Estimates only: a machine-learned model predicted what each named method would give, and no value below is a calculation or measurement. Some random noise has been added.

Modelling Re occupying one W site adjacent to substitutional P on the Se site in bulk 2H-WSe2 with ML-estimated HSE06, one finds that the binding energy (drop in energy from two distant neutral defects to one neutral pair) is 0.54 eV.
Evaluating the binding energy (energy released when two neutral defects form a neutral pair) for an adsorbed vanadium atom and one Bi atom in place of a host S atom on neighbouring sites in monolayer MoS2 with ML-estimated HSE06 gives about 1.03 eV.
The ML-estimated HSE06 prediction for the neutral complex binding energy of SiGe, ordered as zinc blende (the real alloy is random) with an extra Pt atom between lattice sites sitting right next to Au occupying one Ge site is about 1.3 eV.
Based on ML-estimated HSE06, the pair binding energy for substitutional Mo immediately neighbouring substitutional Li in germanium (remark: all defects neutral) is estimated at 1.8 eV.
For the dopant segregation energy (best interface site relative to the semiconductor interior, negative if the interface is preferred) for a single Mo interstitial in the interfacial region of Sc3Si5 (AlB2 type with ordered vacancies)/SiGe(110) (remark: an idealized interface), the ML-estimated r2SCAN value is about -2.3 eV.
What does ML-estimated HSE06 give for the pair binding energy (energy of the isolated neutral defects minus that of the neutral pair) of In substituting for Ti with a single Pd interstitial as its nearest neighbour in rutile TiO2? 3.2 eV.
Method: ML-estimated r2SCAN+rVV10; property: relaxed work of separation (impurity left on the energetically preferred surface); structure: the Au(111)/TaSi2(10-11) (C40 structure) interface after the addition of a sheet density of 8.1e14 Zr atoms per cm² (remark: this method has passed no lab check, and failed one on pairs that react); value: about 3.41 J/m2.
Going by ML-estimated HSE06, the total binding energy (energy released on assembling the neutral cluster from isolated neutral defects) for the dopant-decorated vacancy Be3V in silicon should be 4.4 eV.
Modelling Nb(110)/CrB-type NbB(111) with a sheet density of 5.7e14 O atoms per cm² between film and substrate (remark: not checked against measurements) with ML-estimated r2SCAN, one finds that the impurity-modified work of separation is 3.4 J/m2.
At the ML-estimated r2SCAN level, the bulk-to-interface transfer energy (dopant energy at the best interface site minus that in the semiconductor) for P at a site normally held by Ge sitting between the CoSi film and the Ge(111) surface (remark: an idealized interface) is about -1.23 eV.
Note that the ML-estimated HSE06 neutral binding energy (referenced to the two isolated neutral defects, positive if pairing is favoured) for the first-neighbour pair formed by the N monovacancy and Sn substituting for Si in Si3N4 is 3.0 eV.
ML-estimated r2SCAN puts the work of separation for β-YF3-type YF3(010) coated with In(101), with 3.6e14 atoms/cm² of Cl at the boundary (remark: not checked against measurements) at 0.1 J/m².
The short answer is that the ML-estimated r2SCAN segregation energy per atom (most stable interface position minus a position inside the semiconductor) for the C-on-Si substitution where Cu meets Si(110) (remark: an idealized interface) is -0.2 eV.
The ML-estimated HSE06 prediction for the binding energy (neutral pair relative to its separate neutral parts, positive if bound) of Al at a site normally held by Zn and a single H atom replacing Se on neighbouring sites in zinc-blende ZnSe is 1.43 eV.
Estimated interstitial binding energy (relative to the existing neutral cluster and a distant neutral interstitial, positive if bound) for a dopant-vacancy complex of composition Sn3V in Si (Fd-3m) with Nb at an interstitial site attached (ML-estimated HSE06): about 2.03 eV.
We report the ML-estimated r2SCAN work of adhesion (energy per area to part the interface into relaxed surfaces, leaving the impurity where the energy is lower) for Ag(111) on TiN(110) (rock salt structure) with 9.2 atoms of B per square nanometre where the two meet (remark: not checked against measurements) as 1.83 J/m².
Using ML-estimated HSE06, we find that the binding energy (energy released when two neutral defects form a neutral pair) for C occupying one Cd site and Br substituting for Te in adjacent positions in the CdTe lattice is 0.9 eV.
